Machine-learning estimates for possibly hypothetical materials (not first-principles results):

compound & symmetry & system & functional & remark & result \\
\hline
film of loellingite FeAs$_2$(101) on tetragonal Zr$_3$GeO$_8$(001) & - & - & ML-r²SCAN+rVV10 & this method failed a lab check & work of interfacial separation 1.03 J m-2 \\
Sc6Ti3Cu3C5 & P3m1 & - & ML-DFT-r2SCAN & - & plasma energy ħω_p 2.02 eV \\
Gd$_3$GaS$_6$ & #36 & (110) face, from the bulk band edges & ML-r²SCAN+rVV10 & - & valence band maximum below the vacuum level 5.98 eV \\
Rb$_4$TeSe & #123 & (110) face & ML-r²SCAN+rVV10 & - & valence band maximum below the vacuum level 3.45 eV \\
RhCrIrO6 & P-31c & - & ML-r²SCAN+U & - & shear modulus 105 GPa \\
Ca(NH$_3$)$_2$Br$_2$ & #12 & - & ML-r²SCAN+rVV10 & - & effective hole mass 2.07 m₀ \\
monolayer SnSe on TiSe2 & - & - & ML-r²SCAN+rVV10 with HSE06 band edges & this method failed a lab check & Schottky barrier height for electrons 1.54 eV \\
amorphous SiO2/HfO2 with an oxide layer of 75% Mg and 25% Ra & - & - & ML-DFT-r2SCAN & a learned potential made the glass; this method failed a lab check; the HfO2 is largely crystalline & gate threshold voltage shift -0.616 V \\
ScTiSbO6 & P2 & neutral O vacancy, O-rich & ML-DFT-r2SCAN & - & E$_f$ 3.61 eV \\
KUNbO6 & Imma & - & ML-DFT-r2SCAN & - & electron effective mass m* 25.5 m₀ \\
amorphous 41.8In$_2$O$_3$·46.8MgO·11.3WO$_3$ & - & - & ML-r²SCAN+rVV10 & a learned potential made the glass & E$_{form}$ -2.14 eV atom⁻¹ \\
amorphous Al36Sb35In29 oxide & - & - & ML-r²SCAN+rVV10 & a learned potential made the glass & gravimetric density 5.48 g/cm^3 \\
CsCaHP$_3$O$_{10}$ & #15 & - & ML-r²SCAN+U & - & enthalpy of formation -2.48 eV atom⁻¹ \\
P$_2$S$_5$ (phosphorus pentasulfide) & #12 & sulfur vacancy (v$_\text{S}$) diffusion, ion charge: -2, path: the easiest & ML-HSE06 on a learned potential's paths & - & migration energy barrier 0.79 eV \\
amorphous Si80Al14Ti6 oxide & - & - & ML-DFT-HSE06 & a learned potential made the glass & estimated E$_{gap}$ (incl. tail states) 4.91 eV \\
AgAlTe2 & I-42d & (110) surface & ML-DFT-r2SCAN & - & E$_{ads}$(F) from r2SCAN -0.63 eV \\
HfMo gate on a-HfSiO$_4$ & - & - & ML-DFT-r2SCAN & a learned potential made the glass & unrelaxed work of separation 2.69 J m-2 \\
film of hexagonal HfB$_2$(11$\bar{2}$0) on hexagonal WS$_2$(0001), coincidence cell 2 & - & - & ML-r²SCAN+rVV10 & this method failed a lab check & work of interfacial separation 0.89 J m-2 \\
SrCaMgIn & #216 & - & ML-PBEsol + spin-orbit coupling & - & electrical resistivity at 300 K 27.4 μΩ·cm \\
film of Mo$_2$B on 6H-SiC(0001) & - & - & ML-DFT-r2SCAN & - & specific interface energy γ$_i$ 2.51 J m-2 \\
BaAu$_3$Pt & #129 & Au and Pt on each other's sites, charge: 0 & ML-DFT-r2SCAN & - & energy required to interchange two atoms on nearby lattice sites 0.12 eV \\
amorphous SiO$_2$/HfO$_2$ with a mixed-oxide dipole layer (50% Ba, 50% Sm) & - & - & ML-DFT-r2SCAN & a learned potential made the glass; this method failed a lab check; the HfO2 is largely crystalline & gate threshold voltage shift -1.003 V \\
NaErO$_2$ & #15 & magnesium dopant on an oxygen site & ML-DFT-HSE06 & further charges may be stable; 4f levels left out & transition level ε(+1/0) measured from the VBM 4.52 eV \\
Ti$_3$SnZn$_2$ & #123 & - & ML-r²SCAN+rVV10 & - & enthalpy of formation -0.31 eV atom⁻¹ \\